Approximate values from a learned model for known or invented materials (not calculations)

When Ba-site La (LaBa) in BaMgO₂ in Pnma is calculated with ML-HSE06 (remark: further charges may be stable), the transition level above valence band (+1/0) is 4.54 eV.
We ran ML-HSE06 on Sc-site Hf (HfSc) in SrSc₂(TeO₃)₄ in P1̄ (remark: further charges may be stable) and found that its transition level above valence band (+1/0) is 3.44 eV.
When S on the W site (SW) in Na₄W₅S₂₀ in P1 is calculated with ML-r²SCAN+rVV10 with HSE06 band edges (remark: further charges may be stable), the transition level above valence band (+1/0) is 0.41 eV.
We ran ML-DD-RSH-CAM on V on Zn's site in Zn2VN3 in Cmc21 (remark: further charges may be stable) and found that its transition level above valence band (+1/0) is 2.13 eV.
When Sr-site La (LaSr) in SrBe₂N₂ in I4/mcm is calculated with ML-HSE06 (remark: further charges may be stable), the transition level above valence band (+1/0) is 3.01 eV.
When O-site N (NO) in Zn₂SiO₄-II is calculated with ML-HSE06 (remark: further charges may be stable), the transition level above valence band (+1/0) is 0.79 eV.
We ran ML-r²SCAN on Si on Al's site in AlN in P63mc (remark: further charges may be stable) and found that its transition level above valence band (+1/0) is 5.28 eV.
We ran ML-r²SCAN with HSE06 band edges on a Cl vacancy defect (VCl) in Ca₄Cu₂Cl₇ in P2₁/c (remark: further charges may be stable) and found that its transition level above valence band (+1/0) is 1.21 eV.
We ran ML-r²SCAN with HSE06 band edges on Mg-site Si (Si_Mg) in BaAg₂MgV₂O₈ in P3̄ (remark: further charges may be stable) and found that its transition level above valence band (+1/0) is 3.35 eV.
We ran ML-DD-RSH-CAM on interstitial H (Hᵢ) in LaIn₁₇Al₆O₃₆ in P1 (remark: further charges may be stable) and found that its transition level above valence band (+1/0) is 4.55 eV.
We ran ML-r²SCAN+rVV10 with HSE06 band edges on C-site B (BC) in Bi₂CF₂ in P3̄m1 (remark: further charges may be stable) and found that its transition level above valence band (+1/0) is 0.66 eV.
When H-site Mo (MoH) in H₃₂C₁₉N₂O₅ in P1̄ is calculated with ML-HSE06 (remark: further charges may be stable), the transition level above valence band (+1/0) is 2.39 eV.
When Sc-site Zr (ZrSc) in ScSbTe₃ in Pnma is calculated with ML-r²SCAN+rVV10 with HSE06 band edges (remark: further charges may be stable), the transition level above valence band (+1/0) is 0.97 eV.
We ran ML-r²SCAN with HSE06 band edges on Ag-site Sr (SrAg) in AgCuHgGeS₄ in I4̄ (remark: further charges may be stable) and found that its transition level above valence band (+1/0) is 1.02 eV.
We ran ML-HSE06 on interstitial N in InGaN2 in Pmc21 (remark: further charges may be stable) and found that its transition level above valence band (+1/0) is 1.48 eV.
We ran ML-DD-RSH-CAM on Nb-site Mo (MoNb) in Nb₂Al₂PtO₁₀ in P1̄ (remark: further charges may be stable) and found that its transition level above valence band (+1/0) is 2.38 eV.
When F on S's site in Mo2Se3S in P3m1 is calculated with ML-DD-RSH-CAM (remark: further charges may be stable), the transition level above valence band (+1/0) is 0.46 eV.
We ran ML-HSE06 on F on O's site in AgPb4O4Cl in P4/n (remark: further charges may be stable) and found that its transition level above valence band (+1/0) is 2.49 eV.
When Se-site F (FSe) in Bi₂Se₂S in Pnma is calculated with ML-r²SCAN+rVV10 with HSE06 band edges (remark: further charges may be stable), the transition level above valence band (+1/0) is 1.56 eV.
When interstitial H (Hᵢ) in CaAs₂Se₄ in P2₁/c is calculated with ML-HSE06 (remark: further charges may be stable), the transition level above valence band (+1/0) is 1.03 eV.
When Si-site P (PSi) in Ca₂Si in Pnma is calculated with ML-r²SCAN with HSE06 band edges (remark: further charges may be stable), the transition level above valence band (+1/0) is 0.69 eV.
We ran ML-r²SCAN with HSE06 band edges on Y-site Zr (ZrY) in KY₃O₄F₂ in P3̄m1 (remark: further charges may be stable) and found that its transition level above valence band (+1/0) is 5.07 eV.
We ran ML-DD-RSH-CAM on Zn-site Gd (GdZn) in ordered Hg₀.₂₅Zn₀.₇₅Te in P4̄m2 (remark: further charges may be stable; 4f levels left out) and found that its transition level above valence band (+1/0) is 1.77 eV.
We ran ML-r²SCAN+rVV10 with HSE06 band edges on Al on Be's site in Cd4BeSe5 in I-4 (remark: further charges may be stable) and found that its transition level above valence band (+1/0) is 1.97 eV.
When interstitial F in LaF3 in P63/m is calculated with ML-HSE06 (remark: further charges may be stable), the transition level above valence band (+1/0) is 1.08 eV.
When Sn on Y's site in La3YO6 in R-3 is calculated with ML-HSE06 (remark: further charges may be stable), the transition level above valence band (+1/0) is 4.18 eV.
When O-site N (NO) in monoclinic Ba₂BiSbO₆ is calculated with ML-DD-RSH-CAM (remark: further charges may be stable), the transition level above valence band (+1/0) is 0.54 eV.
When Rb-site Sr (SrRb) in Rb₂PdF₆ in Fm3̄m is calculated with ML-HSE06 (remark: further charges may be stable), the transition level above valence band (+1/0) is 3.09 eV.
When O-site Cl (ClO) in Ti₃Sn₇O₂₀ in Cmmm is calculated with ML-r²SCAN with HSE06 band edges (remark: further charges may be stable), the transition level above valence band (+1/0) is 3.20 eV.
We ran ML-HSE06 on Sr on Ag's site in Ag2GaAlTe4 in I-4 (remark: further charges may be stable) and found that its transition level above valence band (+1/0) is 1.61 eV.
When In-site Nb (NbIn) in BiInS₃ in Pnma is calculated with ML-r²SCAN+rVV10 with HSE06 band edges (remark: further charges may be stable), the transition level above valence band (+1/0) is 1.43 eV.
We ran ML-r²SCAN with HSE06 band edges on In on O's site in Ag2GeO3 in P212121 (remark: further charges may be stable) and found that its transition level above valence band (+1/0) is 1.00 eV.